Estimated by a model fitted to DFT

zinc telluride (ZnTe), diffusion of interstitial indium, +1 charge state by estimated HSE06 hybrid DFT -> migration barrier 0.97 eV
bixbyite In₂O₃ (space group Ia3̄, cubic), diffusion of interstitial carbon, +2 charge state by ML-estimated HSE06 hybrid DFT -> migration barrier 1.65 eV
monoclinic HfO₂ (space group P2₁/c, monoclinic), diffusion of interstitial nitrogen, -3 charge state by surrogate r2SCAN meta-GGA -> migration barrier 2.33 eV
indium phosphide (InP), diffusion of interstitial carbon, -2 charge state by ML-estimated r2SCAN meta-GGA -> migration barrier 1.25 eV
HfZrO4 (space group Pc), Ar migration by the interstitial mechanism, ordered ferroelectric, charge 0 by surrogate r2SCAN meta-GGA -> migration barrier 1.57 eV
wurtzite BeO (space group P6₃mc, hexagonal), migration of the Ta_{Be}–V_{Be} pair, neutral by estimated r2SCAN meta-GGA -> migration barrier 2.99 eV
garnet Y₃Al₅O₁₂ (space group Ia3̄d, cubic), diffusion of interstitial antimony, -1 charge state by ML-estimated r2SCAN meta-GGA -> migration barrier 0.7 eV
rutile SnO₂ (space group P4₂/mnm, tetragonal), migration of the W_{Sn}–V_{Sn} pair, -3 charge state by surrogate r2SCAN meta-GGA -> migration barrier 3.74 eV
Ge, migration of the Re_{Ge}–V_{Ge} pair, -1 charge state by estimated r2SCAN meta-GGA -> migration barrier 1.68 eV
CaF2 (space group Fm-3m), Te migration by the vacancy mechanism, fluorite-type, on F's site, paired with a vacancy of F, charge 0 by ML-predicted HSE06 hybrid DFT -> migration barrier 2.16 eV
fluorite-type NiSi₂ (space group Fm3̄m, cubic), migration of the Ga_{Si}–V_{Si} pair by surrogate r2SCAN meta-GGA -> migration barrier 1.74 eV
3C-SiC (space group F4̄3m, cubic), diffusion of interstitial chromium, neutral by ML-estimated r2SCAN meta-GGA -> migration barrier 3.23 eV
gallium phosphide (GaP), migration of the Mn_{Ga}–V_{Ga} pair, +1 charge state by ML-estimated r2SCAN meta-GGA -> migration barrier 2.34 eV
cuprite Cu₂O (space group Pn3̄m, cubic), diffusion of interstitial arsenic, +1 charge state by surrogate r2SCAN meta-GGA -> migration barrier 0.72 eV
aluminum arsenide (AlAs), diffusion of interstitial nitrogen, +1 charge state by ML-estimated r2SCAN meta-GGA -> migration barrier 1.63 eV
corundum Al₂O₃ (space group R3̄c, rhombohedral), migration of the P_{O}–V_{O} pair, +1 charge state by estimated r2SCAN meta-GGA -> migration barrier 2.74 eV
zinc-blende ZnS (space group F4̄3m, cubic), migration of the Si_{Zn}–V_{Zn} pair, neutral by ML-HSE06 hybrid DFT -> migration barrier 2.17 eV
α-quartz GeO₂ (space group P3₁21, trigonal), diffusion of interstitial boron, -1 charge state by ML-predicted r2SCAN meta-GGA -> migration barrier 2.08 eV
O3 Y2 (space group #206), vacancy-assisted diffusion of substitutional Mn on Y sites, bixbyite, q = -1 by ML-predicted r2SCAN meta-GGA -> migration barrier 2.66 eV
LaAlO3 (space group R-3c), Br migration by the interstitial mechanism, rhombohedral, charge -1 by ML-predicted HSE06 hybrid DFT -> migration barrier 1.17 eV
ordered zinc-blende In₀.₅Ga₀.₅As (space group P4̄m2, tetragonal), diffusion of interstitial scandium, +3 charge state by ML-estimated HSE06 hybrid DFT -> migration barrier 1.3 eV
Ru, migration of the Cd_{Ru}–V_{Ru} pair by ML-predicted r2SCAN meta-GGA -> migration barrier 2.44 eV
Si (space group Fd-3m), Pd migration by the vacancy mechanism, diamond-cubic, on Si's site, paired with a vacancy of Si, charge -2 by ML-HSE06 hybrid DFT -> migration barrier 1.51 eV
bulk 2H-WSe₂ (space group P6₃/mmc, hexagonal), diffusion of interstitial palladium, +1 charge state by ML-estimated r2SCAN meta-GGA -> migration barrier 0.77 eV
rhombohedral YOF (space group R3̄m, rhombohedral), diffusion of interstitial tungsten, +6 charge state by estimated r2SCAN meta-GGA -> migration barrier 2.76 eV
cadmium telluride (CdTe), migration of the Zr_{Cd}–V_{Cd} pair, neutral by ML-r2SCAN meta-GGA -> migration barrier 1.33 eV
orthorhombic Si₂N₂O (space group Cmc2₁, orthorhombic), diffusion of interstitial zinc, +1 charge state by surrogate r2SCAN meta-GGA -> migration barrier 0.51 eV
β-Ga₂O₃ (space group C2/m, monoclinic), migration of the Re_{Ga}–V_{Ga} pair, -3 charge state by estimated r2SCAN meta-GGA -> migration barrier 2.7 eV
bixbyite Sc₂O₃ (space group Ia3̄, cubic), diffusion of interstitial arsenic, +1 charge state by surrogate r2SCAN meta-GGA -> migration barrier 1.47 eV
GaSb (space group F-43m), Pd migration by the interstitial mechanism, zinc-blende, charge +2 by estimated HSE06 hybrid DFT -> migration barrier 0.53 eV
rutile TiO₂ (space group P4₂/mnm, tetragonal), diffusion of interstitial cobalt, +1 charge state by estimated HSE06 hybrid DFT -> migration barrier 0.73 eV
zinc-blende BAs (space group F4̄3m, cubic), diffusion of interstitial hydrogen, -1 charge state by estimated HSE06 hybrid DFT -> migration barrier 0.98 eV